Estimates from a network trained on simulations for possibly hypothetical materials (not calculations).

crystal & symmetry & system & functional & remark & result \\
\hline
AcCe$_5$Mo$_6$Pd$_5$N$_6$ & P6/mmm & - & ML-r2SCAN, quasi-harmonic to first order & - & mean linear thermal expansion coefficient at room temperature from r2SCAN 8 10⁻⁶/K \\
Ti$_5$O$_9$ & P1 & - & ML-r2SCAN+U & - & estimated energy gap 0.6 eV \\
SrBiO$_2$Cl & Cmcm & - & ML-r2SCAN+rVV10 & - & elastic shear modulus 26 GPa \\
ordered Mg$_{0.5}$Zn$_{0.5}$F$_2$ & P2$_1$/c & at 300 K & ML-r2SCAN+U & - & isotopically pure lattice thermal conductivity 7 W/(m·K) \\
amorphous SiO$_2$/HfO$_2$ gate stack with 10.9×10¹⁴ cations/cm² in its 50% Sn–50% Ce oxide dipole layer & - & - & ML-DFT-r2SCAN & a learned potential made the glass; this method failed a lab check; the HfO2 is largely crystalline & ΔV$_T$ -0.31 V \\
Fddd TiGe2(111) on R-3 Ba2BiSbO6(10-14), fit 2 & - & - & ML-r2SCAN+rVV10 & this method failed a lab check & work of separation per unit area 1.1 J/m2 \\
strontium titanate (100) on a copper indium sulfide (110) substrate & - & - & ML-r2SCAN+rVV10 with HSE06 band edges & - & valence band step from CuInS$_2$ to SrTiO$_3$ -1.9 eV \\
(110) NbZnAlSi surface & Imm2 & - & ML-DFT-r2SCAN & - & E$_{surf}$ 1.6 J/m2 \\
Al$_{0.7}$Er$_{0.3}$O$_{1.5}$ in contact with gallium nitride & - & - & ML-r2SCAN with hybrid band edges & a learned potential made the glass; this method failed a lab check; 4f levels left out & conduction-edge offset (Al$_{0.7}$Er$_{0.3}$O$_{1.5}$ relative to GaN) 2.2 eV \\
melt-quenched amorphous Ga–Ge–As–Se (18 at.% Ga, 33 at.% Ge, 18 at.% As and 31 at.% Se) & - & - & ML-r2SCAN with HSE06's shift & a learned potential made the glass; this method failed a lab check & estimated optical band gap (Tauc) 0.8 eV \\
Cs2KScFe2O6 & C2/m & - & ML-r2SCAN+rVV10 & - & m$_e$* 13 m_e \\
Hf3Ru on amorphous Al2O3 with 4.5 O/nm² between them & - & - & ML-DFT-r2SCAN & a learned potential made the glass; this method failed a lab check & EWF 3.7 eV \\